Predictions of a model fitted to DFT for real and hypothetical materials:

Ag8As (I4/mmm, #139)
functional: ML-r2SCAN
elastic constant (C33): 112 GPa

SrRhCu2 (R-3m)
functional: ML-r2SCAN
elastic constant (C13): 28 GPa

SnBa2S4 (I4/mmm, #139)
functional: ML-r2SCAN+SOC
valence spin splitting coefficient α: 0.0000 eV Å

Fe4SiIr2Rh (I4_1/amd, #141)
functional: ML-r2SCAN
cohesive energy: 5.66 eV/atom

HfTiFe2Sn2Rh2 (Pmma)
functional: ML-r2SCAN
largest spin moment within a sphere: 2.30 μB

MoCrSr2O6 (P2_1/c, #14)
functional: ML-r2SCAN+U
predicted band gap with spin-orbit coupling: 0.71 eV

Mg3SiSnSe5 (R-3, #148)
functional: ML-r2SCAN+rVV10 and r2SCAN
strongest infrared line: 276 cm-1

In2AgCa3 (Cmmm, #65)
functional: ML-r2SCAN
sunlight absorbed by an opaque piece: 32.7 %

Pb2SeO5 (C2/c, #15)
functional: ML-HSE06
refractive index: 2.04

HfTaMn4 (P-3m1)
functional: ML-r2SCAN
density: 10.6 g/cm³

NiFeAlMnF12 (Pm, #6)
functional: ML-r2SCAN+U
vibrational free energy (1000 K): -236 meV/atom

InZn2U (Pnma, #62)
functional: ML-r2SCAN
rms Fermi velocity: 2.77 ×10⁵ m/s

AlGa5Cr (P4/mmm, #123)
functional: ML-r2SCAN
permittivity at 633 nm (ε1): -13.9

CrAc15Ba8O32 (R-3m, #166)
functional: ML-HSE06
largest atomic moment: 2.62 μB

Zn3Ni (I4/mmm, #139)
functional: ML-r2SCAN
absorption of a small sphere in water (700 to 1350 nm): 6.18 μm²/μm³

Ga2AsS4 (P4/nnc, #126)
functional: ML-r2SCAN shifted to the HSE06 gap
refractive index at long wavelengths: 2.70

ScTi2ZnPt8 (Pmm2)
functional: ML-r2SCAN
states at the Fermi level: 0.413 per eV per atom

AlZn5Ti2 (Pbam, #55)
functional: ML-r2SCAN
rms Fermi velocity: 4.27 ×10⁵ m/s

Ni2In2CdCrF16 (Immm, #71)
functional: ML-r2SCAN+U
mean field temperature: 24.1 K

In11Ga3Cu6Ni15B6 (P-3m1)
functional: ML-r2SCAN
largest spin moment within a sphere: 0.33 μB

Bi2Te3As2O3 (P-31c, #163)
functional: ML-r2SCAN shifted to the HSE06 gap
direct absorption at 589 nm: 48.4 per μm

GaInY2 (P4/mmm, #123), neutral indium vacancy, In-rich growth conditions
functional: ML-r2SCAN
unrelaxed formation energy: 1.64 eV

Fe4ZnGa (C2/m)
functional: ML-r2SCAN
mean interband ε2 from 800 to 2500 nm: 27.2

CoLu4B13 (P4/mnc, #128)
functional: ML-r2SCAN
reflectance (450 nm): 38.3 %